Within ML-r2SCAN meta-GGA, Ru<sub>4</sub>Re<sub>2</sub>Al<sub>6</sub>Mn<sub>3</sub>Mg<sub>5</sub> (space group P4/mmm, No. 123) is found to have a bare plasma frequency ω<sub>pl</sub> of 2.79 eV. Within ML-r2SCAN meta-GGA, Pd<sub>3</sub>In<sub>3</sub>Sc<sub>5</sub>Y (space group Immm, No. 71) is found to have a bare plasma frequency ω<sub>pl</sub> of 2.73 eV. Within ML-r2SCAN meta-GGA, Pd2InSb (space group Pmn21) is found to have a bare plasma frequency ω<sub>pl</sub> of 4.79 eV. Nb<sub>2</sub>Ca<sub>3</sub>Te<sub>7</sub> (space group I4/mmm, No. 139) was studied in ML-r2SCAN meta-GGA, where its bare plasma frequency ω<sub>pl</sub> equals 2.89 eV. Within ML-r2SCAN meta-GGA, SrIrCuAl5 (space group Imm2) is found to have a bare plasma frequency ω<sub>pl</sub> of 4.77 eV. DyScNiAg (space group P4/mmm) was studied in ML-r2SCAN meta-GGA, where its bare plasma frequency ω<sub>pl</sub> equals 5.41 eV. TiMo2Ni5 (space group I4/mmm) was studied in ML-r2SCAN meta-GGA, where its bare plasma frequency ω<sub>pl</sub> equals 4.00 eV. Within ML-r2SCAN meta-GGA, AuLa (space group R3c, No. 161) is found to have a bare plasma frequency ω<sub>pl</sub> of 2.74 eV. Within ML-r²SCAN+rVV10, Sr2NiRh (space group R3m) is found to have a bare plasma frequency ω<sub>pl</sub> of 2.82 eV. AuRhV<sub>3</sub> (space group I4mm, No. 107) was studied in ML-r2SCAN meta-GGA, where its bare plasma frequency ω<sub>pl</sub> equals 3.05 eV. Within ML-r2SCAN meta-GGA, YPd<sub>2</sub>Sc (space group P6<sub>3</sub>/mmc, No. 194) is found to have a bare plasma frequency ω<sub>pl</sub> of 4.05 eV. Within ML-r2SCAN meta-GGA, Pt<sub>2</sub>CoHf (space group I4/mmm, No. 139) is found to have a bare plasma frequency ω<sub>pl</sub> of 4.08 eV.